Estimated by a model fitted to DFT

Crystal; Space group; System; Theory; Remark; Result
cubic BAs; F-43m; C on As's site next to interstitial Cl; ML-estimated hybrid DFT (HSE06); -; binding energy of the complex (positive means attraction) for C_{As}^{1-} + Cl_{i}^{1+} -> (C_{As}–Cl_{i})^{0} 1.56 eV
α-GaN; -; Co_{i}-Li_{Ga}; ML-estimated hybrid DFT (HSE06); shallow levels aren't counted; (2+/1+) CTL above the VBM 0.24 eV